SnZrMg<sub>2</sub> (P4/mmm) | ML-r2SCAN+rVV10 | predicted bandgap energy 0.0 eV
CsMgScSe2S (Cmcm), (201) surface, from the bulk band edges | ML-r2SCAN+rVV10 | ionization potential 4.9 eV
GaAs<sub>1−x</sub>P<sub>x</sub> (x = 0.625)–GaSb heterointerface, pseudomorphic on InP(001) | ML-HSE06 + spin-orbit coupling (remark: this method failed a lab check) | ΔE<sub>v</sub> (first layer relative to the second layer) -0.8 eV
KPt2Fe4 (P4/mmm) | ML-r²SCAN | bulk modulus K 57 GPa
BiBa<sub>2</sub>O<sub>6</sub>P (Cmcm), (221) facet | ML-r²SCAN | specific surface energy 0.6 J m⁻²
melt-quenched amorphous (Li<sub>2</sub>O)<sub>0.93</sub>(Nb<sub>2</sub>O<sub>5</sub>)<sub>0.07</sub> | ML-r2SCAN+rVV10 (remark: a learned potential made the glass) | E 76 GPa
As<sub>2</sub>S<sub>3</sub> (P2<sub>1</sub>/c), Ge<sub>As</sub> center | ML-r2SCAN+rVV10 with HSE06 band edges (remark: further charges may be stable) | (0/-) level relative to the valence band maximum 1.1 eV
melt-quenched amorphous (SnO<sub>2</sub>)<sub>0.596</sub>(In<sub>2</sub>O<sub>3</sub>)<sub>0.124</sub>(HfO<sub>2</sub>)<sub>0.18</sub>(GeO<sub>2</sub>)<sub>0.101</sub> | ML-r2SCAN+rVV10 (remark: a learned potential made the glass) | E 123 GPa
CsCuHfTe3 (P21/m), (100) surface | ML-r²SCAN | specific surface energy 0.3 J m⁻²
Al0.125Ga0.875As/In0.4375Al0.3125Ga0.25P on GaAs(110) | ML-HSE06 + spin-orbit coupling (remark: this method failed a lab check) | ΔE<sub>c</sub> (second layer relative to the first layer) 0.2 eV
Pd<sub>3</sub>VCa<sub>2</sub>Si<sub>4</sub> (P-4m2) | ML-r²SCAN | shear modulus μ 42 GPa
Au<sub>4</sub>Zn<sub>3</sub>ScLa (P-1) | ML-r²SCAN | ΔH<sub>f</sub> -0.6 eV atom⁻¹
β-Al<sub>1.25</sub>In<sub>0.5</sub>Ga<sub>0.25</sub>O<sub>3</sub>–β-(Al<sub>x</sub>In<sub>1−x</sub>)<sub>2</sub>O<sub>3</sub> (x = 0.75) heterointerface, pseudomorphic on β-Y<sub>2</sub>O<sub>3</sub>(010) | an ML model of a dielectric-dependent hybrid + spin-orbit coupling (remark: this method failed a lab check) | ΔE<sub>v</sub> (first layer relative to the second layer) 0.1 eV
In<sub>3</sub>Mg<sub>9</sub>Ba (C2/m) | ML-r²SCAN | free-carrier plasma frequency 4.4 eV
ZrSc<sub>5</sub>N<sub>5</sub> (C2/m) | ML-PBEsol | electrical resistivity at 300 K 19 micro-ohm cm
ZnMgS2 (Pna21) | ML-r2SCAN+rVV10 | shear modulus μ 25 GPa